# ML estimates for possibly hypothetical materials

| compound | space group | functional | interband ε2 (1 eV) |
|---|---|---|---|
| NRh2Sr8 | C2/m | ML-r²SCAN+rVV10 | 17.5 |
| CoCuAuZn | F-43m | ML-r2SCAN meta-GGA | 43.5 |
| ThSbS | P21/c | ML-r2SCAN meta-GGA | 11.9 |
| CrCu3MgPt4 | C2/m | ML-r2SCAN meta-GGA | 52.2 |
| ScCo2CP | P-6 | ML-r2SCAN meta-GGA | 26.9 |
| BiGd5S4 | C2/m | ML-r²SCAN+rVV10 | 17.8 |
| AuGa6La3Rh2ScSi2 | P-62m | ML-r2SCAN meta-GGA | 31.8 |
| Mg7Nb | Fm-3m | ML-r2SCAN meta-GGA | 46.5 |
| As3GeLaRh6 | P-6m2 | ML-r2SCAN meta-GGA | 24.4 |
| In2MgPd | P-3m1 | ML-r2SCAN meta-GGA | 27.2 |
| As13La4S3Se3Te6 | C2/m | ML-r²SCAN+rVV10 | 6.2 |
| Al5Co6Th10 | Cmmm | ML-r2SCAN meta-GGA | 49.5 |